Estimates for ideal, clean interfaces

hexagonal Ru(101̄0) on top of tetragonal TlInSe₂(100); ML-predicted r2SCAN+rVV10 (remark: this method failed a lab check: work of separation); work of separation: 1.86 J/m²
I4/mcm Hf2Si(001) on P4132 Mo3Al2C(100); ML-predicted r2SCAN+rVV10; work of separation: 5.2 J/m²
orthorhombic IrGe(101) on top of trigonal MgI₂(0001); ML-predicted r2SCAN+rVV10 (remark: this method failed a lab check: work of separation); work of separation: 0.32 J/m²
tetragonal IrO₂(100) on top of rhombohedral LaAlO₃(011̄2); ML-predicted r2SCAN+rVV10 (remark: this method failed a lab check: work of separation); work of separation: 1.45 J/m²
cubic ScPt(110) on top of orthorhombic MgB₇(010); ML-predicted r2SCAN+rVV10 (remark: this method failed a lab check: work of separation); work of separation: 2.77 J/m²
orthorhombic ZnGeN₂(010) on top of hexagonal ZnO(112̄0); ML-predicted r2SCAN+rVV10; work of separation: 3.21 J/m²
hexagonal La(0001) on top of orthorhombic PdSi(101); ML-predicted r2SCAN+rVV10; work of separation: 2.83 J/m²
cubic BeS(110) on top of orthorhombic Sr₂Nb₂O₇(010); ML-predicted r2SCAN+rVV10; work of separation: 0.32 J/m²
cubic ThTe(110) on top of tetragonal InGaSb₂(100) [zincblende (110)]; ML-predicted r2SCAN+rVV10 (remark: this method failed a lab check: work of separation); work of separation: 1.22 J/m²
Pmmn Cu3Ge(001) on P-6m2 WC(10-10); ML-predicted r2SCAN+rVV10; work of separation: 2.7 J/m²
cubic PdGa(100) on top of hexagonal Pt₂Ge(101̄0); ML-predicted r2SCAN+rVV10; work of separation: 2.89 J/m²
I4/mcm Nb5Si3(110) on Pm-3m NdHg(100); ML-predicted r2SCAN+rVV10; work of separation: 2.99 J/m²
P63/mmc Os(10-11) on Pnma Ni2Si(100); ML-predicted r2SCAN+rVV10; work of separation: 4.74 J/m²
hexagonal YB₂(112̄0) on top of orthorhombic La₃TaO₇(001); ML-predicted r2SCAN+rVV10 (remark: this method failed a lab check: work of separation); work of separation: 2.84 J/m²
tetragonal MoB(001) on top of orthorhombic YGe(010); ML-predicted r2SCAN+rVV10; work of separation: 2.94 J/m²
orthorhombic ScSi(010) on top of hexagonal AuSn(101̄1); ML-predicted r2SCAN+rVV10; work of separation: 2.22 J/m²
I41/amd YSi2(101) on Pnma MoO3(100); ML-predicted r2SCAN+rVV10 (remark: this method failed a lab check: work of separation); work of separation: 2.66 J/m²
tetragonal MnAl(001) on top of cubic ZnGa₂O₄(100); ML-predicted r2SCAN+rVV10 (remark: this method failed a lab check: work of separation); work of separation: 3.26 J/m²
monoclinic TaSe₃(102̄) on top of cubic KI(100); ML-predicted r2SCAN+rVV10 (remark: this method failed a lab check: work of separation); work of separation: 0.21 J/m²
orthorhombic Pd₃Te₂(010) on top of monoclinic SrAl₄O₇(110); ML-predicted r2SCAN+rVV10 (remark: this method failed a lab check: work of separation); work of separation: 1.25 J/m²
hexagonal CdS(101̄0) on top of trigonal SrZn₂P₂(0001); ML-predicted r2SCAN+rVV10; work of separation: 0.95 J/m²
Al₂O₃(0001) (corundum structure) with a Mg(0001) overlayer; ML-predicted r2SCAN+rVV10 (remark: this method failed a lab check: a work of adhesion's change between two substrates); work of separation: 1.02 J/m²
I4mm BaSrTi2O6(110) [perovskite (100)] on F-43m AlP(100); ML-predicted r2SCAN+rVV10; work of separation: 1.84 J/m²
W(111) [Im3̄m] on top of hexagonal Zr₅Ge₃(0001); ML-predicted r2SCAN+rVV10; work of separation: 5.1 J/m²
Pnnm CrB4(100) on R32 Ni3S2(10-11); ML-predicted r2SCAN+rVV10; work of separation: 3.43 J/m²
tetragonal TiGa₃(112) on top of orthorhombic TcP₃(100); ML-predicted r2SCAN+rVV10 (remark: this method failed a lab check: work of separation); work of separation: 2.26 J/m²
NbC(001) (rock salt type) with a Sc(0001) overlayer; ML-predicted r2SCAN+rVV10 (remark: this method has passed no lab check, and failed one on pairs that react); work of separation: 3.17 J/m²
Pbcn V2C(111) on I4/mcm Mo5Si3(110); ML-predicted r2SCAN+rVV10; work of separation: 4.41 J/m²
monoclinic TaSe₃(001) on top of orthorhombic WTe₂(001); ML-predicted r2SCAN+rVV10; work of separation: 0.3 J/m²
cubic LuMg(110) on top of tetragonal HgCdTe₂(100) [zincblende (110)]; ML-predicted r2SCAN+rVV10 (remark: this method failed a lab check: work of separation); work of separation: 1.92 J/m²
Ccce AuSn4(001) on Pm-3m VTc(111); ML-predicted r2SCAN+rVV10; work of separation: 3.32 J/m²
orthorhombic BaAg₂(011) on top of cubic NaBr(100); ML-predicted r2SCAN+rVV10 (remark: this method failed a lab check: work of separation); work of separation: 0.4 J/m²